Machine-learning estimates, not calculations

P4/nmm SnO(001) on Fm-3m LaP(100) / ML-predicted r2SCAN+rVV10 / work of separation: 0.53 J/m²
film of Cd(0001) on matlockite-structured BiOCl(001) / ML-predicted r2SCAN+rVV10 (remark: this method failed a lab check: a work of adhesion's change between two substrates) / work of separation: 0.36 J/m²
Fm$\bar{3}$m Au(110) on a P4/mmm NbRu(111) substrate / ML-predicted r2SCAN+rVV10 / work of separation: 3.96 J/m²
film of Pt$_{3}$Sn(111) on rock salt-structured ZrN(110) / ML-predicted r2SCAN+rVV10 (remark: this method has passed no lab check, and failed one on pairs that react) / work of separation: 3.38 J/m²